formula	space group	theory	DOS at the Fermi level [per eV per atom]
Li10Al4Bi3Pt2Au6	Cm, No. 8	ML-r2SCAN meta-GGA	0.255
Ca18Co2AgRh6	Immm	ML-r2SCAN meta-GGA	0.498